Surrogate-model predictions

polar orthorhombic HfO2, Li_i defect as a nearest neighbour of an interstitial H atom / estimated HSE06 (remark: shallow levels aren't counted) / ε(+2/0) − E_V 3.82 eV
α-Al2O3 (R-3c), one C atom in place of a host Al atom adjacent to Na at an interstitial site / surrogate HSE06 / fixed-charge binding energy (q = -2) 2.54 eV
wurtzite AlN, diffusing Mo interstitials [+3] / surrogate HSE06 / energy barrier for diffusion (excluding formation) 2.26 eV
4H-SiC, 1NN complex of the C_Si substitutional defect with one Na atom in place of a host C atom / ML-HSE06 (remark: shallow levels aren't counted) / transition level below conduction band (0/-1) 1.4 eV
β-Ga2O3 (C2/m), Hf_Ga-K_Ga pair / estimated HSE06 / binding energy in the neutral charge state 3.39 eV
diamond cubic Si, In on Si's site next to Zn on Si's site / ML-HSE06 / pair binding energy (In_Si(0) + Zn_Si(0) → In_Si–Zn_Si(0)) 1.47 eV